Machine-learning estimates, not calculations

Q: What does ML-hybrid DFT (HSE06) give for a defect pair of a zinc substitutional on tungsten and a tantalum substitutional on tungsten in 2H-WSe2?
A: The E_b for Ta(W)[-1] + Zn(W)[-2] ⇌ (Ta(W)-Zn(W))[-3] (isolated defects minus complex) is -0.86 eV.

Q: What does estimated hybrid DFT (HSE06) give for a defect pair of vanadium in an interstitial position and gallium at a substitutional site in diamond cubic Si (Fd-3m, #227)?
A: The E_b for n-type limit, E_F = E_c (isolated defects minus complex) is 0.5 eV.

Task: estimate the ML-hybrid DFT (HSE06) result for Pt on Ge's site next to interstitial Cl in diamond-cubic Ge (Fd-3m).
Answer: E_b for Pt(Ge)[-1] + Cl(i)[+1] ⇌ (Pt(Ge)-Cl(i))[0] (isolated defects minus complex) 1.03 eV

Task: estimate the ML-predicted hybrid DFT (HSE06) result for a defect pair of a tungsten substitutional on molybdenum and a chlorine substitutional on sulfur in 2H-MoS2.
Answer: E_b for Cl(S)[0] + W(Mo)[0] ⇌ (Cl(S)-W(Mo))[0] (isolated defects minus complex) 0.06 eV

Q: What does ML-estimated hybrid DFT (HSE06) give for a defect pair of beryllium in an interstitial position and a copper substitutional on zinc in wurtzite ZnO?
A: The E_b for p-type limit, E_F = E_v (isolated defects minus complex) is 0.18 eV.

Task: estimate the ML-hybrid DFT (HSE06) result for a defect pair of nitrogen in an interstitial position and a monovacancy in cubic diamond (C).
Answer: E_b for V(C)[-1] + N(i)[-1] ⇌ (V(C)-N(i))[-2] (isolated defects minus complex) 4.83 eV

Q: What does ML-predicted hybrid DFT (HSE06) give for a defect pair of a molybdenum substitutional on gallium and a silver substitutional on gallium in monoclinic Ga2O3?
A: The E_b for Ag(Ga)[0] + Mo(Ga)[+3] ⇌ (Ag(Ga)-Mo(Ga))[+3] (isolated defects minus complex) is 0.35 eV.

Q: What does estimated hybrid DFT (HSE06) give for a defect pair of an yttrium substitutional on titanium and a lithium substitutional on titanium in rutile TiO2?
A: The E_b for Li(Ti)[-1] + Y(Ti)[0] ⇌ (Li(Ti)-Y(Ti))[-1] (isolated defects minus complex) is 0.57 eV.

Q: What does ML-predicted hybrid DFT (HSE06) give for Hf on In's site next to Sc on Ga's site in InGaZnO4 (P2/m) (an ordered alloy)?
A: The E_b for neutral pair from neutral constituents (isolated defects minus complex) is 0.12 eV.

Task: estimate the surrogate hybrid DFT (HSE06) result for a defect pair of a tin substitutional on aluminum and a hafnium substitutional on aluminum in wurtzite AlN.
Answer: E_b for p-type limit, E_F = E_v (isolated defects minus complex) -0.56 eV

Q: What does ML-estimated hybrid DFT (HSE06) give for a defect pair of a chlorine substitutional on oxygen and an aluminum substitutional on tin in rutile SnO2?
A: The E_b for E_F = E_v + E_g/2 (isolated defects minus complex) is 1.1 eV.

Q: What does estimated hybrid DFT (HSE06) give for a defect pair of lithium in an interstitial position and a silicon vacancy in 4H-SiC?
A: The E_b for V(Si)[-1] + Li(i)[+1] ⇌ (V(Si)-Li(i))[0] (isolated defects minus complex) is 2.43 eV.

Task: estimate the surrogate hybrid DFT (HSE06) result for a defect pair of an indium substitutional on boron and a silver substitutional on boron in hexagonal BN.
Answer: E_b for neutral pair from neutral constituents (isolated defects minus complex) 1.1 eV

Q: What does ML-hybrid DFT (HSE06) give for a defect pair of a germanium substitutional on yttrium and a beryllium substitutional on yttrium in cubic Y2O3 (Ia-3, #206)?
A: The E_b for Be(Y)[+1] + Ge(Y)[+1] ⇌ (Be(Y)-Ge(Y))[+2] (isolated defects minus complex) is 0.84 eV.

Task: estimate the ML-hybrid DFT (HSE06) result for a defect pair of a molybdenum substitutional on indium and an arsenic substitutional on oxygen in bixbyite In2O3.
Answer: E_b for As(O)[+3] + Mo(In)[+3] ⇌ (As(O)-Mo(In))[+6] (isolated defects minus complex) -2.26 eV

Task: estimate the ML-hybrid DFT (HSE06) result for Ag on Ga's site next to Ge on Ga's site in wurtzite GaN (P63mc).
Answer: E_b for Ag(Ga)[-1] + Ge(Ga)[+1] ⇌ (Ag(Ga)-Ge(Ga))[0] (isolated defects minus complex) 0.63 eV